Surrogate-model predictions

ceria (CeO2) in Fm-3m, B on Ce's site next to Na on Ce's site | surrogate HSE06 | binding energy (attraction positive) for B_Ce(-1) + Na_Ce(-3) → B_Ce–Na_Ce(-4): 0.23 eV
4H-SiC in P63mc, interstitial Co next to the Ge_C substitutional defect | surrogate HSE06 | binding energy (positive if they attract) (Ge_C(0) + Co_i(+2) → Ge_C–Co_i(+2)): 0.34 eV
α-Al2O3, Ti at a site normally held by Al in the first coordination shell of the Be-on-Al substitution | ML-estimated HSE06 (remark: shallow levels aren't counted) | transition level above valence band (+2/+1): 0.47 eV
quartz-type GeO2, P on Ge's site next to Ti on Ge's site | estimated HSE06 | defect-pair binding energy for P_Ge(+1) + Ti_Ge(0) → P_Ge–Ti_Ge(+1): 0.27 eV
polar orthorhombic HfO2 in Pca21, iron on the hafnium site next to nitrogen in place of one oxygen atom | ML-predicted HSE06 (remark: shallow levels aren't counted) | transition level above valence band (-1/-2): 2.49 eV
tetragonal SrTiO3, complex of silicon at a titanium site and tantalum substituting for strontium | ML-HSE06 (remark: shallow levels aren't counted) | thermodynamic +3/+2 level above the valence band: 2.9 eV
Si in Fd-3m, Au_i, q = 0, diamond-cubic | ML-predicted r2SCAN | energy barrier for diffusion (excluding formation): 0.4 eV
cubic BN, nearest-neighbor pair of substitutional beryllium on the boron sublattice and a barium atom occupying a boron site | ML-estimated HSE06 | binding energy (positive if they attract) (Ba_B(0) + Be_B(-1) → Ba_B–Be_B(-1)): 0.35 eV
α-quartz SiO2, nearest-neighbor pair of a V_Si vacancy and Mg substituting for Si | surrogate HSE06 | binding energy (positive if they attract) (Mg_Si(-2) + v_Si(0) → Mg_Si–v_Si(-2)): 2.12 eV
molybdenite (MoS2) in P63/mmc, Ni_i interstitial beside an extra, interstitial H atom | ML-estimated HSE06 (remark: shallow levels aren't counted) | 0/-1 ionization level above the VBM: 1.23 eV
baddeleyite (ZrO2), N interstitial beside a V_Zr vacancy | ML-HSE06 (remark: shallow levels aren't counted) | -5/-6 transition level relative to the CBM (downward): 0.72 eV
HfSiO4 in I41/amd, complex of Ga substituting for Hf and a Sc atom occupying a Si site | ML-HSE06 | association energy for Ga_Hf(-1) + Sc_Si(-1) → Ga_Hf–Sc_Si(-2): 0.03 eV
rutile SnO2, Ta substituting for Sn next to a Ni interstitial | ML-estimated HSE06 (remark: shallow levels aren't counted) | +3/+2 level, VBM-referenced: 1.58 eV
rock-salt MgO, interstitial H atom as a nearest neighbour of Mn at an interstitial site | ML-predicted HSE06 (remark: shallow levels aren't counted) | +2/+1 charge-state transition energy above the VBM: 3.8 eV
bixbyite In2O3, La_In substitution next to magnesium replacing an indium atom | ML-estimated HSE06 | neutral complex dissociation energy: 0.34 eV
diamond, complex of Ge on the C site and the C vacancy | ML-estimated HSE06 | energy lowering upon pairing, Ge_C(0) + v_C(-1) → Ge_C–v_C(-1): 6.71 eV
CuAu-I ordered InGaAs2, Mg on In's site next to a vacancy of As, an ordered alloy | estimated HSE06 | complex binding energy with E_F at the conduction band's bottom: 0.52 eV
InGaZnO4 in P2/m, Nb occupying one Ga site next to the V_O defect, an ordered alloy | ML-HSE06 | complex binding energy with E_F at the conduction band's bottom: -0.06 eV
hexagonal La2O3, Si occupying one La site directly beside C substituting for O | surrogate HSE06 | energy lowering upon pairing, C_O(-2) + Si_La(+1) → C_O–Si_La(-1): 1.56 eV
zinc-blende ZnS, Fe on Zn's site next to a vacancy of Zn | ML-HSE06 | stabilization energy of the pair in Fe_Zn(0) + v_Zn(0) → Fe_Zn–v_Zn(0): 0.32 eV
zinc-blende InP in F-43m, complex of calcium replacing an indium atom and a Zn_In substitution | ML-predicted HSE06 | binding energy of the pair in charge state -1: 0.03 eV
HfZrO4 in Pc, Fe migration by the interstitial mechanism, ordered ferroelectric, charge +2 | ML-estimated r2SCAN | migration barrier: 2.08 eV
anatase TiO2 in I41/amd, Be_Ti substitution paired with a Li_Ti substitution | ML-estimated HSE06 (remark: shallow levels aren't counted) | position of the -2/-3 level above the VBM: 1.57 eV
wurtzite ZnO, nearest-neighbour pair of one Li atom in an interstitial position and substitutional O on the Zn site | ML-estimated HSE06 | fixed-charge binding energy for O_Zn(+2) + Li_i(+1) → O_Zn–Li_i(+3): -0.36 eV